Learned estimates of DFT results for known or invented materials (not simulated directly).

S11H11FFeSi (space group Cc); ML-r²SCAN+rVV10; estimated band gap 1.00 eV
amorphous Si₀.₄₅Ca₀.₃₁Al₀.₂₄O₀.₆₂₈N₀.₆₂₈; ML-r²SCAN+rVV10 (remark: a learned potential made the glass); density 2.93 g/cm³